Estimated by a model fitted to DFT

- Pnma PtGe(001) on C2/m Hf2Te(001): ML-r²SCAN+rVV10 work of separation 1.6 J/m²
- rhombohedral nickel subsulfide (10-11) on top of rhombohedral KLaTe2 (11-20): ML-r²SCAN+rVV10 (remark: this method failed a lab check: work of separation) work of separation 0.8 J/m²